Machine-learning estimates (not calculations).

[ML-r2SCAN] Co(Li) alloy at 550 K: free energy of segregation to grain boundaries = -0.2 eV
[ML-r2SCAN] Bi₃ThO₇ in P1̄, one bismuth and one thorium atom with their lattice sites swapped, charge: 0: energy to exchange two nearby atoms = 0.4 eV
[ML-r2SCAN+rVV10 with HSE06 band edges] β-NaN₃ (011̄2) grown on chalcopyrite AgAlTe₂ (110): valence offset (film less substrate) = -2.2 eV
[ML-r2SCAN+rVV10 with HSE06 band edges] cubic ZnS (110) grown on monoclinic LaNbO₄ (010): valence offset (film less substrate) = 2.2 eV
[ML-r2SCAN+rVV10 with HSE06 band edges] monolayer ZrS₃ in contact with Sn (100) (remark: this method failed a lab check): electron barrier = 0.1 eV
[ML-r2SCAN+rVV10] Sc₂O₃–Nb₂O₅–La₂O₃ glass (49 mol% Sc₂O₃, 38 mol% Nb₂O₅, 13 mol% La₂O₃) (remark: a learned potential made the glass): density = 4.7 g/cm³
[ML-r2SCAN+rVV10 with HSE06 band edges] monolayer HfSe₂ in contact with TaSe₂ (remark: this method failed a lab check): electron barrier = 0.8 eV
[ML-r2SCAN] ZrSi on top of HfSiO₄ (remark: a learned potential made the glass): unrelaxed work of separation = 1.6 J/m²
[ML-r2SCAN] Y₃TiIn₄ in Pbcm: bulk modulus = 68 GPa
[ML-r2SCAN] V₄CN₂ in Cmmm: bulk modulus = 263 GPa
[ML-r2SCAN] Gd₆Cu in Cmcm, (100) surface plane: surface energy = 0.9 J/m2
[ML-r2SCAN+rVV10] CsKVSe₃ in C2/m: mean electron effective mass = 4 m_e